Pt2Ga (space group C2/m) | ML-r²SCAN | longitudinal sound velocity v_L: 4.21 km s⁻¹
Ca-Pt-Ag compound Ca3Pt2Ag (space group P4/mmm) | ML-r²SCAN | longitudinal sound velocity v_L: 3.58 km s⁻¹
zirconium titanium carbide (Zr9Ti3C11) (space group R-3m) | ML-r²SCAN | longitudinal sound velocity v_L: 8.52 km s⁻¹
cadmium copper sulfide (CdCu4S4) (space group I4/m) | ML-r²SCAN | longitudinal sound velocity v_L: 4.61 km s⁻¹
thallium vanadium cobalt oxide (Tl3V6Co6O22) (space group Pmn21) | ML-r2SCAN+U | longitudinal sound velocity v_L: 4.52 km s⁻¹
Sr4Ta3Pd2Pt2N5 (space group P1) | ML-r²SCAN | longitudinal sound velocity v_L: 4.48 km s⁻¹
Sc4Co2RhGa (space group R-3m) | ML-r²SCAN | longitudinal sound velocity v_L: 5.70 km s⁻¹
Y-Ir-Al compound Y4IrAl (space group F-43m) | ML-r²SCAN | longitudinal sound velocity v_L: 4.23 km s⁻¹
yttrium nickel boride (YNi2B2) (space group C2/c) | ML-r²SCAN | longitudinal sound velocity v_L: 6.49 km s⁻¹
Nb2Al3CoCu2Pd9 (space group Fmm2) | ML-r²SCAN | longitudinal sound velocity v_L: 5.34 km s⁻¹
Hf-Zr-Cr-Ag compound HfZrCrAg (space group F-43m) | ML-r²SCAN | longitudinal sound velocity v_L: 4.21 km s⁻¹
Sc-Zr-Co compound Sc3ZrCo8 (space group R3m) | ML-r²SCAN | longitudinal sound velocity v_L: 5.12 km s⁻¹